Machine-learning estimates for possibly hypothetical materials (not calculations):

Crystal; Space group; Theory; εs
triclinic Te3Au2SO13; #1; ML-DFT (r2SCAN); 11.3